# Learned estimates of DFT results for real and hypothetical materials (not simulated directly)

With ML-HSE06, we obtain for K2LiAs3O9 in Pn-3, No. 201 an estimated band gap of 4.8 eV.